compound	symmetry	case	method	result
CaMn(SeO4)2	R-3	at 300 K	ML-r2SCAN+U	lattice thermal diffusivity 0.49 mm²/s
Ba5Sc2O10	Pmma	-	ML-r2SCAN	reflectance below the gap 0.106
monoclinic IrN2H4Te	P2_1, No. 4	-	ML-r2SCAN+rVV10 shifted to the HSE06 gap	efficiency of an ideal solar cell 0.5 μm thick by direct absorption 19.3 %
Ti2Pt2Sn	P4/mbm	-	ML-r2SCAN	bulk over shear modulus 2.77
Ba2CaS3	C2/m	-	ML-r2SCAN+rVV10	transverse sound speed 2.75 km/s
cubic Sr4Al6O12S	I-43m, No. 217	-	ML-r2SCAN	largest longitudinal d 7.8 pC/N
orthorhombic Sc2Si	Pnma, No. 62	-	ML-r2SCAN	longitudinal sound speed 6.81 km/s
monoclinic SrCu3Ge2	C2/m, No. 12	-	ML-r2SCAN	interband ε2 (3 eV) 9.8
orthorhombic CuMnSiO4	F222, No. 22	-	ML-r2SCAN+U	estimated least direct gap 0.89 eV
orthorhombic Pb2O3	Pnma, No. 62	-	ML-HSE06	birefringence 0.138
rhombohedral Pr2O3	R-3c, No. 167	-	ML-r2SCAN	cohesive energy 6.90 eV/atom
orthorhombic Ba2AuGa5	Cmcm, No. 63	-	ML-r2SCAN	highest plasma frequency 3.25 eV